Calculated results with some random noise added

alpha-quartz silica (space group #154), substitutional Mg impurity at the Si site paired with a substitutional Ga impurity at the Si site (MgSi–GaSi)
functional: approximate HSE06
remark: the host may rearrange around Mg_Si(0)
pair binding energy ((Ga_Si–Mg_Si)^× formed from Ga_Si^× + Mg_Si^×, > 0 is attractive): 2.62 eV

HfO2 (hafnium oxide) (space group #29), substitutional Y impurity at the Hf site paired with a substitutional Si impurity at the Hf site (YHf–SiHf)
functional: approximate HSE06
pair binding energy ((Si_Hf–Y_Hf)′′′ formed from Si_Hf′′ + Y_Hf′, > 0 is attractive): 0.35 eV